1. BaCu2P2O6 (P-1): ML-r2SCAN meta-GGA ionic dielectric constant 5.5
2. Sr3GaAl (Pmmn): ML-r2SCAN meta-GGA Im ε_inter at ħω = 1.5 eV 17.1
3. Ta3Nb13 (Amm2): ML-r2SCAN meta-GGA cell volume per atom 17.9 Å³ per atom
4. Pd8Rh2In (C2/m): ML-r2SCAN meta-GGA Im ε_inter at ħω = 1.5 eV 33.5
5. LiSr6Y2O9 (P-31m): ML-r2SCAN meta-GGA interconnect figure of merit ρλ 57.8 ×10⁻¹⁶ Ω m²
6. In7AlP8 (P2_1/c), at 300 K: ML-r2SCAN meta-GGA four-phonon percentage of the total scattering rate of heat-carrying phonons 17.1
7. ZnFe2(TaO4)2 (P-3m1): ML-r2SCAN+U valence-band separation Ev1 − Ev2 within the VBM spin channel 0.008 eV
8. V9Cr3AsO2 (C2/m): ML-r2SCAN meta-GGA Im ε_inter at ħω = 0.75 eV 57
9. TiTeO3 (P2_1), at 300 K: ML-r2SCAN meta-GGA frequency below which phonons contribute 90% of κL 199 cm^-1
10. Hf2Sm2C3(20-1) surface (C2/m): ML-r2SCAN meta-GGA mean tensile surface stress (τ11 + τ22)/2 1.14 N/m
11. Sc6As2P3Te (C2/m): ML-r2SCAN meta-GGA Ranganathan–Ostoja-Starzewski anisotropy index 0.31
12. Na2MgSiS4 (Pc): ML-r2SCAN + spin-orbit coupling valence-band spin-splitting constant 0.0708 eV Å